Machine-learning estimates, not calculations

compound & theory & remark & separation work [J/m2] \\
\hline
tetragonal Ba2ZrO4(001)/orthorhombic InVO4(001) stack & ML-r²SCAN+rVV10 & - & 1.65 \\
tetragonal Ba2Nb5O9(001)/orthorhombic FeB(210) stack & ML-r²SCAN+rVV10 & - & 1.65 \\
AlB2-type YSi2(11-20)/tetragonal BaZrN2(001) stack & ML-r²SCAN+rVV10 & this method failed a lab check: work of separation & 0.72 \\
Pnma SrRuO3(010) on I4/m Zr5Te4(110) & ML-r²SCAN+rVV10 & - & 2.28 \\